Estimates, from a fitted model

Columns: ML-estimated formation enthalpy [eV per atom]; ML-estimated average volume per atom [Å³]; ML-estimated shear modulus G [gigapascals]; ML-estimated highest phonon frequency [cm^-1]; ML-estimated Debye temperature [K]
BaGaBr₂Cl₃: -2.0, 31.0, 9.5, 357, 165
K₂EuCl₄: -2.5, 31.3, 10.6, 217, 202
cubic Cs₃N (Fm-3m): -0.09, 41.9, 4.20, 250, 88.9
NaH2NO3: -0.9, 11.27, 10.0, 2555, 321
BeAs₂: -0.25, 19.03, 49.1, 541, 417
Os₃N₂O₁₄: -0.63, 15.10, 16.2, 1486, 220
Sm₀.₁₅Y₄.₈₅Sb₃: -1.1, 27.5, 38.2, 201, 255
YSi₃: -0.43, 17.66, 53, 402, 468